Calculated results with some random noise added

We ran approximate r2SCAN on V_Ga-mediated Ge_Ga diffusion in GaN (2- charge state) and found that its migration barrier within the (0 0 1) plane is 2.78 eV.
When Fe migration by the interstitial mechanism in BeO in P63mc (wurtzite, charge 0, unpaired electrons: 2) is calculated with approximate r2SCAN, the migration barrier within the (0 0 1) plane is 0.51 eV.
When He migration by the interstitial mechanism in YOF in R-3m (rhombohedral, charge 0) is calculated with approximate r2SCAN, the migration barrier within the (0 0 1) plane is 1.85 eV.
When molybdenum hopping between interstitial positions in HfO2 in Pca21, No. 29 (polar orthorhombic, 2+ charge state) is calculated with approximate HSE06 (remark: If the spin changes on the way, to 2 unpaired electrons, the barrier in r2SCAN could be as low as 2.79 eV; If the spin changes on the way, to 2 unpaired electrons, the barrier in HSE06 could be as low as 2.98 eV), the E_m along [1 0 0] is 3.52 eV.
When Zn migration by the vacancy mechanism in CoSi2 in Fm-3m (fluorite-type, on Co's site, paired with a vacancy of Co) is calculated with approximate r2SCAN, the energy barrier for three-dimensional migration is 2.75 eV.
When nitrogen hopping between interstitial positions in SiO2 in P3221, No. 154 (α-quartz, 1- charge state) is calculated with approximate r2SCAN (remark: The lowest form's or the saddle's largest moves, in the smaller cell and then in HSE06, add up to over 0.8 Å, so HSE06's value is less sure), the energy barrier for three-dimensional migration is 1.63 eV.
We ran approximate HSE06 on V_Sn-mediated Hf_Sn diffusion in SnO2 in P42/mnm, No. 136 (rutile, 4- charge state) (remark: r2SCAN's barrier changed by -0.36 eV from the smaller supercell to the larger, so it may not be converged in the cell's size) and found that its E_m along [0 0 1] is 3.26 eV.
We ran approximate HSE06 on B migration by the interstitial mechanism in ZnTe in F-43m (zinc-blende, charge +1) and found that its energy barrier for three-dimensional migration is 1.27 eV.
We ran approximate r2SCAN on B migration by the interstitial mechanism in GeO2 in P3121 (α-quartz, charge +3) (remark: r2SCAN's barrier changed by +0.32 eV from the smaller supercell to the larger, so it may not be converged in the cell's size) and found that its E_m along [0 0 1] is 1.02 eV.
When nitrogen hopping between interstitial positions in CdTe (neutral charge state, unpaired electrons: 1) is calculated with approximate HSE06 (remark: The search reached its limit of time before it had tried every likely hop, so a lower path is likelier than usual), the energy barrier for three-dimensional migration is 1.48 eV.
When sulfur hopping between interstitial positions in C in Fd-3m, No. 227 (diamond-cubic, neutral charge state) is calculated with approximate r2SCAN, the energy barrier for three-dimensional migration is 3.92 eV.
When lanthanum hopping between interstitial positions in WS2 in P63/mmc, No. 194 (bulk 2H, 3+ charge state) is calculated with approximate r2SCAN (remark: r2SCAN's barrier changed by -0.44 eV from the smaller supercell to the larger, so it may not be converged in the cell's size), the migration barrier within the (0 0 1) plane is 2.16 eV.
When Si migration by the vacancy mechanism in TiC in Fm-3m (rock-salt, on Ti's site, paired with a vacancy of Ti) is calculated with approximate r2SCAN (remark: The C atoms round a vacancy of Ti can bond to each other in many ways, of which a search meets only some), the energy barrier for three-dimensional migration is 5.73 eV.
When V_Si-mediated Bi_Si diffusion in SiC in F-43m, No. 216 (3C, neutral charge state, unpaired electrons: 1) is calculated with approximate r2SCAN (remark: The lowest form's or the saddle's largest moves, in the smaller cell and then in HSE06, add up to over 0.8 Å, so HSE06's value is less sure), the energy barrier for three-dimensional migration is 5.41 eV.
We ran approximate r2SCAN on gold hopping between interstitial positions in In2O3 in Ia-3, No. 206 (bixbyite, 1+ charge state) and found that its energy barrier for three-dimensional migration is 0.75 eV.
When iron hopping between interstitial positions in ZrSiO4 in I41/amd, No. 141 (zircon-type, 3+ charge state, unpaired electrons: 5) is calculated with approximate r2SCAN, the E_m along [0 0 1] is 0.75 eV.